Approximate values from a learned model for materials that may not exist

| Crystal | Functional | Remark | Vth change [V] |
|---|---|---|---|
| stack with a mixed oxide of boron (75%) and calcium (25%) between amorphous SiO2 and amorphous HfO2 | ML-r2SCAN | a learned potential made the glass; this method failed a lab check; the HfO2 is largely crystalline | -0.463 |
| stack with a mixed oxide of technetium (50%) and thulium (50%) between amorphous SiO2 and amorphous HfO2 | ML-r2SCAN | a learned potential made the glass; this method failed a lab check; the HfO2 is largely crystalline | -0.191 |
| amorphous SiO2/HfO2 interface modified by a layer of gadolinium oxide | ML-r2SCAN | a learned potential made the glass; this method failed a lab check; the HfO2 is largely crystalline | -0.446 |
| amorphous SiO2/HfO2 with an oxide layer of 75% Tb and 25% P | ML-r2SCAN | a learned potential made the glass; this method failed a lab check; the HfO2 is largely crystalline | -0.359 |
| stack with a mixed oxide of neodymium (75%) and lutetium (25%) between amorphous SiO2 and amorphous HfO2 | ML-r2SCAN | a learned potential made the glass; this method failed a lab check; the HfO2 is largely crystalline | -0.497 |
| stack with a mixed oxide of bismuth (50%) and lanthanum (50%) between amorphous SiO2 and amorphous HfO2 | ML-r2SCAN | a learned potential made the glass; this method failed a lab check; the HfO2 is largely crystalline | -0.713 |
| stack with a mixed oxide of actinium (75%) and gallium (25%) between amorphous SiO2 and amorphous HfO2 | ML-r2SCAN | a learned potential made the glass; this method failed a lab check; the HfO2 is largely crystalline | -0.498 |
| amorphous SiO2/HfO2 with an oxide layer of 75% Ta and 25% Ra | ML-r2SCAN | a learned potential made the glass; this method failed a lab check; the HfO2 is largely crystalline | -0.555 |
| amorphous SiO2/HfO2 with an oxide layer of 75% Ta and 25% Te | ML-r2SCAN | a learned potential made the glass; this method failed a lab check; the HfO2 is largely crystalline | -0.527 |
| stack with a mixed oxide of silver (50%) and zirconium (50%) between amorphous SiO2 and amorphous HfO2 | ML-r2SCAN | a learned potential made the glass; this method failed a lab check; the HfO2 is largely crystalline | -0.677 |
| stack with a mixed oxide of thorium (75%) and boron (25%) between amorphous SiO2 and amorphous HfO2 | ML-r2SCAN | a learned potential made the glass; this method failed a lab check; the HfO2 is largely crystalline | -0.379 |
| stack with a mixed oxide of tantalum (75%) and strontium (25%) between amorphous SiO2 and amorphous HfO2 | ML-r2SCAN | a learned potential made the glass; this method failed a lab check; the HfO2 is largely crystalline | -0.440 |
| stack with a mixed oxide of tin (75%) and indium (25%) between amorphous SiO2 and amorphous HfO2 | ML-r2SCAN | a learned potential made the glass; this method failed a lab check; the HfO2 is largely crystalline | -0.043 |
| amorphous SiO2/HfO2 with an oxide layer of 50% Sc and 50% Th | ML-r2SCAN | a learned potential made the glass; this method failed a lab check; the HfO2 is largely crystalline | -0.261 |
| amorphous SiO2/HfO2 with an oxide layer of 50% Ba and 50% Ho | ML-r2SCAN | a learned potential made the glass; this method failed a lab check; the HfO2 is largely crystalline | -0.921 |
| stack with a mixed oxide of cesium (50%) and tellurium (50%) between amorphous SiO2 and amorphous HfO2 | ML-r2SCAN | a learned potential made the glass; this method failed a lab check; the HfO2 is largely crystalline | -1.497 |
| amorphous SiO2/HfO2 with an oxide layer of 75% Tc and 25% Ba | ML-r2SCAN | a learned potential made the glass; this method failed a lab check; the HfO2 is largely crystalline | -0.649 |
| amorphous SiO2/HfO2 with an oxide layer of 50% Y and 50% W | ML-r2SCAN | a learned potential made the glass; this method failed a lab check; the HfO2 is largely crystalline | -0.248 |
| amorphous SiO2/HfO2 with an oxide layer of 75% Pm and 25% Zr | ML-r2SCAN | a learned potential made the glass; this method failed a lab check; the HfO2 is largely crystalline | -0.441 |
| amorphous SiO2/HfO2 stack with a layer of germanium oxide at a cation areal density of 10.9×10¹⁴ cm⁻² | ML-r2SCAN | a learned potential made the glass; this method failed a lab check; the HfO2 is largely crystalline | -0.060 |
| stack with a mixed oxide of beryllium (75%) and europium (25%) between amorphous SiO2 and amorphous HfO2 | ML-r2SCAN | a learned potential made the glass; this method failed a lab check; the HfO2 is largely crystalline | -0.065 |
| amorphous SiO2/HfO2 with an oxide layer of Ga, at 10.9×10¹⁴ cations/cm² | ML-r2SCAN | a learned potential made the glass; this method failed a lab check; the HfO2 is largely crystalline | 0.134 |
| amorphous SiO2/HfO2 with an oxide layer of 50% Po and 50% Ra | ML-r2SCAN | a learned potential made the glass; this method failed a lab check; the HfO2 is largely crystalline | -1.317 |
| stack with a mixed oxide of dysprosium (75%) and protactinium (25%) between amorphous SiO2 and amorphous HfO2 | ML-r2SCAN | a learned potential made the glass; this method failed a lab check; the HfO2 is largely crystalline | -0.255 |
| amorphous SiO2/HfO2 with an oxide layer of 75% Tb and 25% Pa | ML-r2SCAN | a learned potential made the glass; this method failed a lab check; the HfO2 is largely crystalline | -0.275 |
| stack with a mixed oxide of indium (50%) and yttrium (50%) between amorphous SiO2 and amorphous HfO2 | ML-r2SCAN | a learned potential made the glass; this method failed a lab check; the HfO2 is largely crystalline | -0.263 |
| amorphous SiO2/HfO2 gate stack with 10.9×10¹⁴ cations/cm² in its 50% Ge–50% Yb oxide dipole layer | ML-r2SCAN | a learned potential made the glass; this method failed a lab check; the HfO2 is largely crystalline | -0.124 |
| stack with a mixed oxide of lead (50%) and phosphorus (50%) between amorphous SiO2 and amorphous HfO2 | ML-r2SCAN | a learned potential made the glass; this method failed a lab check; the HfO2 is largely crystalline | -0.762 |
| stack with a mixed oxide of niobium (50%) and tantalum (50%) between amorphous SiO2 and amorphous HfO2 | ML-r2SCAN | a learned potential made the glass; this method failed a lab check; the HfO2 is largely crystalline | -0.224 |
| amorphous SiO2/HfO2 with an oxide layer of 50% Mg and 50% In | ML-r2SCAN | a learned potential made the glass; this method failed a lab check; the HfO2 is largely crystalline | -0.264 |
| stack with a mixed oxide of gadolinium (50%) and calcium (50%) between amorphous SiO2 and amorphous HfO2 | ML-r2SCAN | a learned potential made the glass; this method failed a lab check; the HfO2 is largely crystalline | -0.698 |
| stack with a mixed oxide of titanium (75%) and lead (25%) between amorphous SiO2 and amorphous HfO2 | ML-r2SCAN | a learned potential made the glass; this method failed a lab check; the HfO2 is largely crystalline | -0.296 |